These calculated values have been blurred a little, so none is exact

Sc on Hf's site next to Ta on Hf's site in monoclinic HfO2 (P21/c) was studied in approximate HSE06, where its complex binding energy (positive means attraction) for ($\mathrm{Sc_{Hf}}$–$\mathrm{Ta_{Hf}}$)$^{0}$ formed from $\mathrm{Sc_{Hf}}^{-1}$ + $\mathrm{Ta_{Hf}}^{+1}$ equals 0.73 eV.
Within approximate HSE06, Ca on Al's site next to Si on Al's site in wurtzite AlN (P63mc) is found to have a complex binding energy (positive means attraction) for n-type limit, E$_F$ = E$_c$ of 0.93 eV.